At the ML-r2SCAN+rVV10 with HSE06 band edges level, the trigonal SrMg2Bi2 (10-11)/orthorhombic LaAsTe (100) heterointerface shows a valence band offset ΔE_v (positive if lower in LaAsTe) of 0.45 eV.
At the ML-r2SCAN+rVV10 level, orthorhombic Cs2KPr6Te3Se6 (space group Pmmm) shows a compression modulus of 42.3 GPa.